The numbers that follow are not calculations or measurements: all are machine-learned estimates of what the specified method would give. Some random noise has been added.

In the estimated HSE06 description of a pair of adjacent defects in bulk 2H-WS2 comprising the W_i defect and Bi at a site normally held by S (remark: all defects neutral), the pair binding energy is 0.6 eV.
The neutral-pair binding energy (positive when the pair is more stable than its separate neutral parts) that estimated HSE06 assigns to the F_i defect paired with Hf at an interstitial site at nearest-neighbour distance in ZrSiO4 is 6.3 eV.
Modelling a complex of S at a site normally held by O and a single Co interstitial at nearest-neighbour separation in bixbyite Y2O3 with estimated HSE06, one finds that the complex binding energy (sum of the two neutral formation energies minus that of the neutral pair) is 0.96 eV.
According to estimated HSE06, the pair binding energy (neutral charge states, negative if unbound) for the nearest-neighbour configuration of a single As atom replacing C and substitutional Bi on the Si site in 3C-SiC equals -0.3 eV.
For a pair of adjacent defects in Hf0.5Zr0.5O2 in hafnia's polar orthorhombic form, with Hf and Zr in alternate (001) planes comprising one As atom in place of a host O atom and the O_i defect, the binding energy (separated minus paired, all defects neutral) at the estimated HSE06 level of theory is 2.5 eV.
Applied to vanadium at an interstitial site and Ba on the Cu sublattice side by side in Cu2O (Pn-3m) (remark: all defects neutral), estimated HSE06 gives the binding energy as about 1.7 eV.
